Output of a DFT surrogate.

Calculations on HgGaO3 [Pnma] with ML-r2SCAN yield a maximum phonon frequency of 675 1/cm.
Calculations on Pd4Pt2Zn3 [C2/m] with ML-r2SCAN yield an optical reflectivity R at 633 nm of 63.2 %.
Calculations on CoRh$_{2}$Ge$_{4}$ [C2/m] with ML-r2SCAN yield a bulk resistivity × electron mean free path of 19.6 ×10⁻¹⁶ Ω m².
With ML-r2SCAN, we obtain for ordered Ba$_{0.5}$Ca$_{0.5}$ZnF$_{4}$ [I$\bar{4}$] a hydrostatic charge coefficient d$_{h}$ (absolute value) of 0.00 pC/N.
With ML-r2SCAN, we obtain for Na$_{2}$Rh$_{2}$Zn [I4/mmm] an electronic DOS g(E$_{F}$) of 0.574 per eV per atom.
With ML-r2SCAN, we obtain for BiGaO$_{2}$Se [P6$_{3}$] a maximum e$_{31}$,f of a clamped film of 1.04 C/m².
With ML-r2SCAN, we obtain for ZnCaMo$_{4}$O$_{8}$ [F$\bar{4}$3m] a mean atomic volume of 12.7 Å3/atom.
With ML-r2SCAN+rVV10 shifted to the HSE06 gap, we obtain for NdHBrF [R$\bar{3}$m] an index of refraction n for 589 nm light of 1.99.